Estimates, from a fitted model

Columns: ML-estimated Debye temperature Θ_D [K]; ML-estimated incompressibility [GPa]; ML-estimated formation enthalpy [eV per atom]; ML-estimated mean atomic volume [Å³]; ML-estimated thermal conductivity κ [W/(m K)]
YCoSn: 312 90 -0.57 20.3 2.85
MgCd3N: 259 73 -0.07 17.46 9.8
ZrTaTiMnNb: 279 140 -0.11 17.57 14.0
YPd: 244 90 -0.86 21.6 47.6
PrRh6Ga4 (space group P-6m2): 334 170 -0.70 15.55 18.9
Mo0.99Pt0.01: 451 270 -0.02 15.52 134
CrSi0.8Sn0.2Te3: 216 36 -0.30 27.3 1.07
Pr3Co1.85Fe0.15C2N2.9: 347 140 -0.85 14.59 3.85
Zr2Fe0.21Ni0.79: 224 110 -0.33 18.64 7.2
Sr0.98Ba0.02Ag2O4: 321 100 -1.11 13.70 3.57
La2FeIr3: 193 150 -0.58 18.73 4.74
AlGaSbP: 347 72 -0.40 24.1 11.9
SmSnAs: 252 69 -1.05 25.0 11.3
K0.61Ba0.39SbO3: 493 130 -2.09 14.21 3.52
CeRhS: 265 110 -1.50 19.68 3.20
WSe3: 180 32 -0.35 23.1 4.99